{"compound": "Mn2Co2RhIrAl2", "space_group": "P-4m2", "method": "ML-r2SCAN", "shear modulus [GPa]": 105}
{"compound": "film of Sc4C3(110) on ScNiSb(110)", "method": "ML-r2SCAN+rVV10", "remark": "this method failed a lab check", "ideal work of separation (W_sep) [J m-2]": 2.5}